TiMoAs₃ in P4̄c2, (113)-oriented surface
functional: ML-r²SCAN
surface energy: 1.08 J/m2

La₃TcC₄ in Immm, (001)-oriented surface
functional: ML-r²SCAN
work function: 2.11 eV